Surrogate-model predictions

surrogate HSE06 predicts that a nearest-neighbor Ti$_{\mathrm{Hf}}$–Fe$_{\mathrm{i}}$ pair in monoclinic hafnia has a pair binding energy for neutral pair from neutral constituents (> 0 is attractive) of 0.66 eV. surrogate HSE06 gives a nearest-neighbor V$_{\mathrm{C}}$–Mn$_{\mathrm{i}}$ pair in 4H-silicon carbide (remark: shallow levels aren't counted) a (+1/+2) defect level above the top of the valence band of 0.8 eV.